Surrogate-model predictions

{"compound": "TaN (100) (Fm-3m) deposited on RbLuS2 (10-11) (R-3m)", "method": "surrogate r2SCAN+rVV10", "remark": "this method failed a lab check: work of separation", "work of separation per unit area [J/m^2]": 0.6}
{"compound": "CuPd(110) on HfO2(001) (tetragonal zirconia structure)", "method": "surrogate r2SCAN+rVV10", "remark": "this method failed a lab check: a work of adhesion's change between two substrates", "interface separation energy [J/m^2]": 1.2}
{"compound": "F-43m AlAs(110) on Pnma CaTiO3(001)", "method": "surrogate r2SCAN+rVV10", "work of separation per unit area [J/m^2]": 1.7}
{"compound": "Zr3Te (101) (I-4) deposited on TmIn3 (111) (Pm-3m)", "method": "surrogate r2SCAN+rVV10", "work of separation per unit area [J/m^2]": 2.1}
{"compound": "P6/mmm VB2(10-12) on Pmmn Ag3Sn(001)", "method": "surrogate r2SCAN+rVV10", "work of separation per unit area [J/m^2]": 2.4}
{"compound": "NbGa3 (001) (I4/mmm) deposited on BaSnO3 (100) (Pm-3m)", "method": "surrogate r2SCAN+rVV10", "remark": "this method failed a lab check: work of separation", "work of separation per unit area [J/m^2]": 1.9}
{"compound": "NbN (100) (Fm-3m) deposited on ZrS2 (0001) (P-3m1)", "method": "surrogate r2SCAN+rVV10", "remark": "this method failed a lab check: work of separation", "work of separation per unit area [J/m^2]": 1.3}
{"compound": "P-3m1 MgO2H2(0001) on Pnma CaSc2O4(100)", "method": "surrogate r2SCAN+rVV10", "work of separation per unit area [J/m^2]": 0.9}
{"compound": "I4/mcm Pt3Ge(101) on Im-3m Cr(100)", "method": "surrogate r2SCAN+rVV10", "work of separation per unit area [J/m^2]": 3.9}
{"compound": "CoAl(110) on TaB(111) (CrB structure)", "method": "surrogate r2SCAN+rVV10", "remark": "this method has passed no lab check, and failed one on pairs that react", "interface separation energy [J/m^2]": 4.2}
{"compound": "CuInTe2 (103) (I-42d) deposited on AgAlO2 (10-10) (P63/mmc)", "method": "surrogate r2SCAN+rVV10", "work of separation per unit area [J/m^2]": 0.5}
{"compound": "KErTe2 (11-20) (R-3m) deposited on GaSe (0001) (P-6m2)", "method": "surrogate r2SCAN+rVV10", "work of separation per unit area [J/m^2]": 0.3}
{"compound": "WSi2 (001) (I4/mmm) deposited on CeO2 (110) (Fm-3m)", "method": "surrogate r2SCAN+rVV10", "remark": "this method failed a lab check: work of separation", "work of separation per unit area [J/m^2]": 1.8}
{"compound": "AgI (110) (F-43m) deposited on ZnSe2 (110) (Pa-3)", "method": "surrogate r2SCAN+rVV10", "work of separation per unit area [J/m^2]": 0.6}
{"compound": "LaPd3 (100) (Pm-3m) deposited on Ir2Si (001) (Pnma)", "method": "surrogate r2SCAN+rVV10", "work of separation per unit area [J/m^2]": 3.3}
{"compound": "TiSi (001) (Pnma) deposited on SrCaSi (100) (Pnma)", "method": "surrogate r2SCAN+rVV10", "remark": "this method failed a lab check: work of separation", "work of separation per unit area [J/m^2]": 1.1}
{"compound": "P4/nmm TaMoN(001) on F-43m ScPdSb(110)", "method": "surrogate r2SCAN+rVV10", "remark": "this method failed a lab check: work of separation", "work of separation per unit area [J/m^2]": 1.6}
{"compound": "ZrSi (010) (Cmcm) deposited on Ti2N (110) (P42/mnm)", "method": "surrogate r2SCAN+rVV10", "work of separation per unit area [J/m^2]": 3.2}
{"compound": "RbLuO2 (0001) (R-3m) deposited on CaPtO3 (001) (Cmcm)", "method": "surrogate r2SCAN+rVV10", "work of separation per unit area [J/m^2]": 1}
{"compound": "Co2B (110) (I4/mcm) deposited on AgYTe2 (001) (P-421m)", "method": "surrogate r2SCAN+rVV10", "remark": "this method failed a lab check: work of separation", "work of separation per unit area [J/m^2]": 2}
{"compound": "Pm-3m NdB6(111) on P63/mmc InGaO3(0001)", "method": "surrogate r2SCAN+rVV10", "remark": "this method failed a lab check: work of separation", "work of separation per unit area [J/m^2]": 1.5}
{"compound": "I41/amd Sn(100) on P-3m1 SnSe2(0001)", "method": "surrogate r2SCAN+rVV10", "remark": "this method failed a lab check: work of separation", "work of separation per unit area [J/m^2]": 0.4}
{"compound": "Ti3AlN (100) (Pm-3m) deposited on NiSi (001) (Pnma)", "method": "surrogate r2SCAN+rVV10", "work of separation per unit area [J/m^2]": 3.4}
{"compound": "Pnma Ir2Si(001) on P-3m1 SiTe2(01-11)", "method": "surrogate r2SCAN+rVV10", "work of separation per unit area [J/m^2]": 2.4}